Machine-learning estimates for possibly hypothetical materials (not simulated directly)

amorphous Ga5Si8Te87 by ML-HSE06 hybrid DFT (remark: a learned potential made the glass) -> estimated gap without tail states 1.26 eV
amorphous aluminum yttrium strontium oxide (Al0.54Y0.34Sr0.12O1.44) by ML-r2SCAN meta-GGA (remark: a learned potential made the glass) -> estimated gap with tail states 4.11 eV
amorphous Te-Bi-Sb (34 at.% Bi and 24 at.% Sb, balance Te) by ML-HSE06 hybrid DFT (remark: a learned potential made the glass) -> estimated gap without tail states 1.30 eV
amorphous Se-Si-Te-Ga (33 at.% Si, 8 at.% Te and 6 at.% Ga, balance Se) by ML-r2SCAN+D3 (remark: a learned potential made the glass) -> estimated gap without tail states 2.06 eV